# Learned estimates of DFT results for materials that may not exist (not first-principles results)

At the ML-r²SCAN+rVV10 level, LaNa₃P₂S₈ (P2₁/c) shows a hole mass of 1.75 mₑ.
According to ML-r²SCAN, barium yttrium tantalum sulfide (Ba₂YTaS₆) (P2₁/c) has a hole mass of 1.73 mₑ.
According to ML-r²SCAN+U+rVV10, CoBr₂·H₂S (Pna2₁) has a hole mass of 2.37 mₑ.
At the ML-r²SCAN+rVV10 level, Ag8Ge3Pd9S16 (R-3) shows a hole mass of 1.76 mₑ.
At the ML-r²SCAN+rVV10 level, C₈H₁₈Br₄Ge₂ (P1̄) shows a hole mass of 2.39 mₑ.
At the ML-r²SCAN+U+rVV10 level, Ag₃Au₄Cl₂₀K₄Na (C2/c) shows a hole mass of 3.6 mₑ.
According to ML-r²SCAN+rVV10, Ba₂GeTe₄ (R3m) has a hole mass of 0.60 mₑ.
At the ML-r²SCAN+U level, AlMoO3 (P63/mmc) shows a hole mass of 3.04 mₑ.
According to ML-r²SCAN, cobalt rubidium mercury fluoride (CoRbHg₂F₈) (I4̄) has a hole mass of 12.5 mₑ.
According to ML-r²SCAN+rVV10, lithium silver gadolinium iodide (Li₂AgGdI₆) (Fm3̄m) has a hole mass of 0.93 mₑ.
According to ML-r²SCAN, Cd₃Cs₂F₅₁Ni₁₃Y₆ (R3) has a hole mass of 37 mₑ.
According to ML-r²SCAN+U+rVV10, lithium zirconium chloride (LiZr₂Cl₆) (C2/m) has a hole mass of 3.5 mₑ.
At the ML-r²SCAN+rVV10 level, CsIn5Te8 (P2) shows a hole mass of 0.80 mₑ.
According to ML-r²SCAN, MgZn3TeS3 (Pmn21) has a hole mass of 0.89 mₑ.
At the ML-r²SCAN+rVV10 level, O₂₅P₆Si₅ (R3̄) shows a hole mass of 4.6 mₑ.
According to ML-r²SCAN+rVV10, Br₄S₃Sb₄ (P1̄) has a hole mass of 2.06 mₑ.
According to ML-r²SCAN+U, CrFeLa₂MoO₉ (P3̄1c) has a hole mass of 6.3 mₑ.
According to ML-r²SCAN+rVV10, strontium rhodium fluoride (SrRh₂F₁₂) (P1̄) has a hole mass of 25.4 mₑ.
According to ML-r²SCAN, O₆PRb₂V (Pna2₁) has a hole mass of 24.8 mₑ.
According to ML-r²SCAN+U, barium manganese oxide (Ba₃Mn₇O₁₀) (Cmcm) has a hole mass of 5.3 mₑ.
According to ML-r²SCAN+U+rVV10, copper uranium bromide (CuUBr₆) (C2) has a hole mass of 5.5 mₑ.
According to ML-r²SCAN+U, B₂O₆SiTa (R3̄) has a hole mass of 4.9 mₑ.
At the ML-r²SCAN level, strontium plutonium nitride (Sr₃PuN₄) (Fmm2) shows a hole mass of 1.82 mₑ.
According to ML-r²SCAN, Al₂ClI₂P (I4̄2d) has a hole mass of 1.55 mₑ.
At the ML-r²SCAN+rVV10 level, C₁₅H₁₅ClO₃ (P2₁) shows a hole mass of 10.9 mₑ.
At the ML-r²SCAN+rVV10 level, Cl₁₆Cu₄RbSn₂Tl (P1̄) shows a hole mass of 10.3 mₑ.
According to ML-r²SCAN+rVV10, Li₂C₂N₈·2H₂O (P1̄) has a hole mass of 8.2 mₑ.
According to ML-r²SCAN, NH4Cd2ClF4 (Pmn21) has a hole mass of 3.4 mₑ.
At the ML-r²SCAN+U level, yttrium iron titanium oxide (Y₂FeTiO₆) (P2₁/c) shows a hole mass of 17.1 mₑ.
According to ML-r²SCAN, NaCsP2Se6 (P21/c) has a hole mass of 3.3 mₑ.
At the ML-r²SCAN+rVV10 level, C₁₀H₁₂O₁₄Y₂ (P1̄) shows a hole mass of 8.3 mₑ.
At the ML-r²SCAN level, Ca2BiInO6 (P-1) shows a hole mass of 2.94 mₑ.